Predictions of a model fitted to DFT for known or invented materials

Formula & Symmetry & Case & Method & Remark & Result \\
\hline
Mg₀.₅₁Si₀.₄₉OxNy glass (N/(N+O) = 0.11) & - & - & ML-hybrid DFT (HSE06) & a learned potential made the glass & predicted gap with tail states 4.57 eV \\
Pd3Se4 & Fd-3m & (111) surface & ML-DFT (r2SCAN) & - & adsorption energy of S by r2SCAN 0.01 eV \\